Estimates for ideal, clean interfaces

Pm-3m LiTl(100) on Fm-3m ThGe(100); estimated r2SCAN+rVV10; work per unit area to separate the interface into two free surfaces: 1.23 J/m²
TiSi2(111) (Fddd)/CuInO2(11-20); estimated r2SCAN+rVV10 (remark: this method failed a lab check: work of separation); work per unit area to separate the interface into two free surfaces: 1.85 J/m²
Pnma Pt3Ge2(100) on Pm-3m TiRe(111); estimated r2SCAN+rVV10; work per unit area to separate the interface into two free surfaces: 4.67 J/m²
Ta2Ni(211)/Au(110); estimated r2SCAN+rVV10; work per unit area to separate the interface into two free surfaces: 3.84 J/m²
Pm-3m VIr3(111) on F-43m InSb(111)A; estimated r2SCAN+rVV10 (remark: this method failed a lab check: work of separation); work per unit area to separate the interface into two free surfaces: 2.51 J/m²
P21/c LaVO4(001) on C2/c LuNbO4(22-1); estimated r2SCAN+rVV10; work per unit area to separate the interface into two free surfaces: 1.28 J/m²
Zr3Te(110)/LaCuOS(001); estimated r2SCAN+rVV10 (remark: this method failed a lab check: work of separation); work per unit area to separate the interface into two free surfaces: 3.31 J/m²
Rb2PtC2(10-10)/BeSe(100); estimated r2SCAN+rVV10; work per unit area to separate the interface into two free surfaces: 0.77 J/m²
ZrSi2(001)/RuO2(100); estimated r2SCAN+rVV10; work per unit area to separate the interface into two free surfaces: 4.14 J/m²
Imm2 Cu2GeTe3(010) on C2/m NbAs2(001); estimated r2SCAN+rVV10; work per unit area to separate the interface into two free surfaces: 1.44 J/m²
Pb(100)/Pd3Sn(110); estimated r2SCAN+rVV10; work per unit area to separate the interface into two free surfaces: 2.4 J/m²
I41/amd Sn(100) on P6/mmm YGa2(11-20); estimated r2SCAN+rVV10; work per unit area to separate the interface into two free surfaces: 1.49 J/m²
Ga(010) on anti-CdI2-structured Nb2C(01−11); estimated r2SCAN+rVV10 (remark: this method has passed no lab check, and failed one on pairs that react); reversible work per unit area to separate the interface into two free surfaces: 2.77 J/m²
Pd2Si(10-10)/SnS2(0001); estimated r2SCAN+rVV10 (remark: this method failed a lab check: work of separation); work per unit area to separate the interface into two free surfaces: 1 J/m²
NbTe4(110)/GaF3(10-14); estimated r2SCAN+rVV10 (remark: this method failed a lab check: work of separation); work per unit area to separate the interface into two free surfaces: 0.54 J/m²
HfRu(100)/Cu2SnTe3(010); estimated r2SCAN+rVV10; work per unit area to separate the interface into two free surfaces: 2.68 J/m²
MnPt(001)/ThTe(111); estimated r2SCAN+rVV10; work per unit area to separate the interface into two free surfaces: 2.8 J/m²
CoSi(110)/LuPO4(100); estimated r2SCAN+rVV10 (remark: this method failed a lab check: work of separation); work per unit area to separate the interface into two free surfaces: 0.71 J/m²
TaSb2(10-1)/hexagonal La(0001); estimated r2SCAN+rVV10; work per unit area to separate the interface into two free surfaces: 2.36 J/m²
A15 W(110)/hexagonal NbN(10-10); estimated r2SCAN+rVV10; work per unit area to separate the interface into two free surfaces: 4.07 J/m²
AgMg(110) on ζ-Fe2N-structured W2C(101); estimated r2SCAN+rVV10 (remark: this method has passed no lab check, and failed one on pairs that react); reversible work per unit area to separate the interface into two free surfaces: 2.59 J/m²
PtTe2(0001)/LaRh(010); estimated r2SCAN+rVV10; work per unit area to separate the interface into two free surfaces: 1.3 J/m²
Cu2ZnSnS4(100)/Sr3Ti2O7(001); estimated r2SCAN+rVV10; work per unit area to separate the interface into two free surfaces: 0.41 J/m²
TlBiTe2(0001)/AlP(111)A; estimated r2SCAN+rVV10; work per unit area to separate the interface into two free surfaces: 0.34 J/m²
Fm-3m SnF3(100) on F-43m LiAlSi(100); estimated r2SCAN+rVV10; work per unit area to separate the interface into two free surfaces: 2.23 J/m²
Fm-3m HfN(100) on F-43m AlSb(100); estimated r2SCAN+rVV10 (remark: this method failed a lab check: work of separation); work per unit area to separate the interface into two free surfaces: 1.81 J/m²
LaMg(100)/Ni2In3(01-11); estimated r2SCAN+rVV10; work per unit area to separate the interface into two free surfaces: 2.28 J/m²
Pm-3m KZnF3(110) on R-3m RbDyS2(10-14); estimated r2SCAN+rVV10; work per unit area to separate the interface into two free surfaces: 0.74 J/m²
ScAuSn(110)/BP(110); estimated r2SCAN+rVV10; work per unit area to separate the interface into two free surfaces: 1.9 J/m²
K2PtCl4(001)/Ca3SnO(100); estimated r2SCAN+rVV10; work per unit area to separate the interface into two free surfaces: 1.18 J/m²
FeCo(110)/AlGaAs2(112) [zincblende (110)]; estimated r2SCAN+rVV10 (remark: this method failed a lab check: work of separation); work per unit area to separate the interface into two free surfaces: 2.37 J/m²
Zr(0001) on fluorite-structured NiSi2(111); estimated r2SCAN+rVV10 (remark: this method has passed no lab check, and failed one on pairs that react); reversible work per unit area to separate the interface into two free surfaces: 3.66 J/m²